Crystal & Space group & Case & Method & Work function Φ [eV] \\
\hline
Cu3AsP & P4/nmm & (100) surface & ML-r2SCAN+rVV10 & 4.93 \\
OZr2Rh4Zn & R-3m & (10-11) surface & ML-r²SCAN & 4.13 \\
MnCeSi(001) & P4/nmm & - & ML-r²SCAN & 2.31 \\
CuPd$_{2}$Ca$_{3}$(201) & Pnma & - & ML-r²SCAN & 2.97 \\
Ag$_{5}$Mg$_{13}$La$_{5}$(010) & Cmcm & - & ML-r²SCAN & 3.13 \\
Hf3As & P42/n & (101) surface & ML-r2SCAN+rVV10 & 3.73 \\
Al$_{2}$Y$_{11}$Ge$_{8}$(101) & I4/mmm & - & ML-r²SCAN & 3.41 \\
CaCu2N2 & P4/nmm & (102) surface & ML-r²SCAN & 3.88 \\